Learned estimates of DFT results for known or invented materials (not first-principles results):

compound	symmetry	theory	remark	result
amorphous SiO2/HfO2 interface modified by an oxide layer of 50 at.% Al and 50 at.% Rb on a cation basis	-	ML-r²SCAN	a learned potential made the glass; this method failed a lab check; the HfO2 is largely crystalline	threshold shift -1.023 V
tetragonal YBiTe (102)	P4/nmm	ML-r²SCAN	-	work function 4.27 eV
Pb0.5Ba0.5ZrO3/lanthanum scandate heterojunction, pseudomorphic on GdScO3(001)	-	an ML model of a dielectric-dependent hybrid + spin-orbit coupling	this method failed a lab check	hole barrier from the first layer into the second 0.59 eV
a-HfO2/W3Hf interface	-	ML-r²SCAN	a learned potential made the glass	unrelaxed work of separation 3.45 J/m²